# Output of a DFT surrogate for known or invented materials (not calculations)

Within ML-r2SCAN, Sc9Sn2I in #123 is found to have a C66 of 52.4 GPa.

Y3Mg9Si9Ge3Ir2Pt13 in #129 was studied in ML-r2SCAN, where its C66 equals 70.8 GPa.

Within ML-r2SCAN, K3Sr6In4Au2 in #15 is found to have a C66 of 9.8 GPa.

Within ML-r2SCAN, CaZn6Sn6 in #71 is found to have a C66 of 18.6 GPa.

Within ML-r2SCAN+rVV10, NiMnS4 in #40 is found to have a C66 of 23.9 GPa.

Ba12P5N2 in #12 was studied in ML-r2SCAN+rVV10, where its C66 equals 11.0 GPa.

Within ML-r2SCAN, LaCa4Pd2 in #136 is found to have a C66 of 18.4 GPa.

Within ML-r2SCAN, Zn2Cu2Ni2Os in I-4m2 is found to have a C66 of 71.5 GPa.